Estimates for ideal, clean interfaces

[ML-estimated r2SCAN+rVV10] WSe2(0001) [P63/mmc] with a Zr2Si(101) [I4/mcm] overlayer (remark: this method failed a lab check: work of separation): ideal work of separation = 0.87 J m⁻²
[ML-estimated r2SCAN+rVV10] film of Ca(001) on Al2SiO5(001) (remark: this method failed a lab check: a work of adhesion's change between two substrates): ideal work of separation = 1.76 J m⁻²
[ML-estimated r2SCAN+rVV10] Sr3BiN(100) [Pm-3m] with a Bi12GeO20(100) [I23] overlayer: ideal work of separation = 1.44 J m⁻²
[ML-estimated r2SCAN+rVV10] film of Tl(0001) on Ta2Si(112) (remark: this method has passed no lab check, and failed one on pairs that react): ideal work of separation = 1.76 J m⁻²
[ML-estimated r2SCAN+rVV10] WSe2(0001) [P63/mmc] with a ScPt3(111) [Pm-3m] overlayer (remark: this method failed a lab check: work of separation): ideal work of separation = 1.16 J m⁻²
[ML-estimated r2SCAN+rVV10] Ge(111) [Fd-3m] with a LaOF(101) [P4/nmm] overlayer: ideal work of separation = 1.16 J m⁻²
[ML-estimated r2SCAN+rVV10] Pm-3m MgAu(110) on Pnma GeSe(100) (remark: this method failed a lab check: work of separation): ideal work of separation = 0.9 J m⁻²
[ML-estimated r2SCAN+rVV10] film of Ni(111) on corundum-type In2O3(11−20) (remark: this method failed a lab check: a work of adhesion's change between two substrates): ideal work of separation = 1.8 J m⁻²
[ML-estimated r2SCAN+rVV10] NaScO2(0001) [R-3m] with a TiO2(110) [P42/mnm] overlayer: ideal work of separation = 0.56 J m⁻²
[ML-estimated r2SCAN+rVV10] ScSi(111) [Cmcm] with a HfB2(0001) [P6/mmm] overlayer: ideal work of separation = 3.74 J m⁻²
[ML-estimated r2SCAN+rVV10] YCo5(0001) [P6/mmm] with a TiAl(101) [P4/mmm] overlayer: ideal work of separation = 4.86 J m⁻²
[ML-estimated r2SCAN+rVV10] Pm-3m ScAl3(110) on P4/mmm NbIr(110): ideal work of separation = 4.06 J m⁻²
[ML-estimated r2SCAN+rVV10] Zn(0001) [P63/mmc] with a PdGa(111) [P213] overlayer: ideal work of separation = 2.39 J m⁻²
[ML-estimated r2SCAN+rVV10] P-6m2 ZrTe(10-10) on F-43m GaN(110) (remark: this method failed a lab check: work of separation): ideal work of separation = 0.41 J m⁻²
[ML-estimated r2SCAN+rVV10] KF(100) [Fm-3m] with a TiN(100) [Fm-3m] overlayer (remark: this method failed a lab check: work of separation): ideal work of separation = 0.34 J m⁻²
[ML-estimated r2SCAN+rVV10] I4/m Hf5Te4(100) on P63/mmc Ru(10-10): ideal work of separation = 2.64 J m⁻²